To the reader: each result here is what a machine-learned model estimates the named functional would give, not a calculation or measurement. Some random noise has been added.

In ML-predicted HSE06, the interstitial detachment energy (cost of moving the added interstitial far from the cluster, all species neutral) associated with an interstitial Pd atom added to the N3V cluster in silicon is about 2.2 eV.
In ML-predicted r2SCAN, the interface segregation energy (lowest-energy interface site minus semiconductor bulk site) associated with the NiSi2 (fluorite type)/Si(110) heterointerface hosting an interstitial Nb atom (remark: an idealized interface) is -2.50 eV.
Result for the Ba-on-Si substitution in the first coordination shell of the Cu interstitial in SiGe, ordered as zinc blende (the real alloy is random), ML-predicted HSE06 level, pair stabilization energy (energy saved by combining two neutral defects into a neutral complex): about 2.0 eV.
For Bi(0001) on CoSi2(110) (fluorite structure) with Cr at 0.86 monolayer coverage trapped beneath the film (remark: this method has passed no lab check, and failed one on pairs that react), ML-predicted r2SCAN+rVV10 gives the relaxed separation work as 1.5 J/m2.
Our ML-predicted HSE06 estimate of the defect-pair binding energy (all species neutral, positive for attraction) for Ga2O3 (C2/m) containing the V_O defect and Mn occupying one Ga site as nearest neighbours is 0.0 eV.
Q: What is the ML-predicted HSE06 binding energy (neutral pair relative to its separate neutral parts, positive if bound) for Ge (Fd-3m) with the B interstitial sitting right next to a single Al interstitial? A: 2.2 eV.
With the ML-predicted HSE06 functional, the defect binding energy (pair and separate parts all uncharged, positive means bound) for the Al-on-Si substitution immediately neighbouring a single Sb atom replacing Si in SiGe, ordered as zinc blende (the real alloy is random) works out to 1.2 eV.
In this work, the defect binding energy (pair and separate parts all uncharged, positive means bound) for an extra vanadium atom between lattice sites with F occupying one O site as its nearest neighbour in rhombohedral LaAlO3 at the ML-predicted HSE06 level is 0.28 eV.
Checked the ML-predicted r2SCAN segregation energy (negative when the best interface site is more stable than a site inside the semiconductor) for PtGe (MnP type) on Si(001) with the Zn_Si substitutional defect at the interface (remark: an idealized interface) and got about -2.0 eV.
The ML-predicted r2SCAN number for the interface segregation energy of the P-on-Si substitution at the buried interface of Zr5Ge3-covered Si(110) (remark: an idealized interface) is about -1.5 eV.
Applied to an overlayer of CuAu(101) on YOF(0001) (rhombohedral oxyfluoride structure) with 8.9 atoms/nm² of H at the buried interface (remark: this method failed a lab check: a work of adhesion's change between two substrates), ML-predicted r2SCAN+rVV10 gives the relaxed work of separation as about 0.38 J/m².
The table lists the ML-predicted HSE06 pair binding strength (energy by which the neutral pair lies below its separate neutral constituents) for P at a site normally held by S next to an interstitial Ti atom in MoS2 (P63/mmc) as 2.23 eV.
In this work, the segregation energy (minimum dopant energy over interface sites minus its energy within the semiconductor) for Ti at an interstitial site located at the Si(110)/Au2Ga boundary (remark: an idealized interface) at the ML-predicted r2SCAN level is -1.57 eV.
We report the ML-predicted HSE06 association energy (energy released on pairing, with all species neutral) for a defect pair in Sc2O3 (Ia-3) with Pt at an interstitial site next to Zn at a site normally held by Sc as about 5.0 eV.
Using ML-predicted HSE06, we find that the binding energy (neutral pair relative to its separate neutral parts, positive if bound) for the nearest-neighbour configuration of a single Cr atom replacing Ge and As occupying one Ge site in GeO2 (P42/mnm) is 3.12 eV.
